Surrogate-model predictions for real and hypothetical materials (not simulated directly):

ML-r2SCAN+rVV10 run on amorphous Al58Si28Mo14 oxynitride with 50% N (remark: a learned potential made the glass) finished: E-modulus = 178 GPa
ML-r2SCAN+rVV10 run on amorphous Hf68Co21Sc11 oxide (remark: a learned potential made the glass) finished: E-modulus = 141 GPa
ML-r2SCAN+rVV10 run on amorphous 44SrO-19B2O3-36.9ZrO2 (mol%) (remark: a learned potential made the glass) finished: E-modulus = 70 GPa
ML-r2SCAN+rVV10 run on amorphous 65.3Al2O3·34.7TiO2 (remark: a learned potential made the glass) finished: E-modulus = 156 GPa
ML-r2SCAN+rVV10 run on amorphous 49.2Y2O3-20.3Al2O3-30.5TiO2 (mol%) (remark: a learned potential made the glass) finished: E-modulus = 120 GPa
ML-DFT (r2SCAN) run on amorphous La44W41Al15 (remark: a learned potential made the glass; the modulus is about 15% above a fully relaxed glass's) finished: E-modulus = 54 GPa
ML-r2SCAN+rVV10 run on amorphous 58SnO2-28ZnO-10MgO-4WO3 (mol%) (remark: a learned potential made the glass) finished: E-modulus = 118 GPa
ML-DFT (r2SCAN) run on amorphous Co67Fe23Hf10 (remark: a learned potential made the glass; the modulus is about 15% above a fully relaxed glass's) finished: E-modulus = 154 GPa
ML-r2SCAN+rVV10 run on amorphous 72.4ZrO2-25.5TeO2-2Bi2O3 (mol%) (remark: a learned potential made the glass) finished: E-modulus = 96 GPa
ML-r2SCAN+rVV10 run on amorphous Ge0.93Hf0.07O1.381N0.413 (remark: a learned potential made the glass) finished: E-modulus = 74 GPa
ML-r2SCAN+rVV10 run on amorphous 83ZrO2-17Al2O3 (mol%) (remark: a learned potential made the glass) finished: E-modulus = 144 GPa
ML-r2SCAN+rVV10 run on amorphous Si0.62Zr0.38O1.333N0.444 (remark: a learned potential made the glass) finished: E-modulus = 113 GPa
ML-r2SCAN+rVV10 run on amorphous Ge22Si8S70 (remark: a learned potential made the glass) finished: E-modulus = 12 GPa
ML-r2SCAN+rVV10 run on amorphous Hf75Ti15Al10 oxide (remark: a learned potential made the glass) finished: E-modulus = 148 GPa
ML-r2SCAN+rVV10 run on amorphous Zn51Ge25Te17Si7 oxide (remark: a learned potential made the glass) finished: E-modulus = 70 GPa
ML-DFT (r2SCAN) run on amorphous W54Ir35Au11 (remark: a learned potential made the glass; the modulus is about 15% above a fully relaxed glass's) finished: E-modulus = 196 GPa
ML-r2SCAN+rVV10 run on amorphous 64TiO2-25TeO2-11PbO (mol%) (remark: a learned potential made the glass) finished: E-modulus = 75 GPa
ML-DFT (r2SCAN) run on amorphous Fe34Mg33Ta18Si15 (remark: a learned potential made the glass; the modulus is about 15% above a fully relaxed glass's) finished: E-modulus = 94 GPa
ML-DFT (r2SCAN) run on amorphous Fe41Co35Si10B14 (remark: a learned potential made the glass; the modulus is about 15% above a fully relaxed glass's) finished: E-modulus = 172 GPa
ML-r2SCAN+rVV10 run on amorphous Zr0.59Hf0.27Y0.14O0.809N0.747 (remark: a learned potential made the glass) finished: E-modulus = 145 GPa
ML-r2SCAN+rVV10 run on amorphous 65.1SiO2-16.3La2O3-18.6ZnO (mol%) (remark: a learned potential made the glass) finished: E-modulus = 74 GPa
ML-r2SCAN+rVV10 run on amorphous 80HfO2·13TiO2·7ZrO2 (remark: a learned potential made the glass) finished: E-modulus = 147 GPa
ML-r2SCAN+rVV10 run on a-Si–B–O–N (30.2 at.% Si, 8 at.% B, 40.8 at.% O and 21 at.% N) (remark: a learned potential made the glass) finished: E-modulus = 105 GPa
ML-r2SCAN+rVV10 run on amorphous 48.8Ga2O3-34.7SnO2-16.5Al2O3 (mol%) (remark: a learned potential made the glass) finished: E-modulus = 132 GPa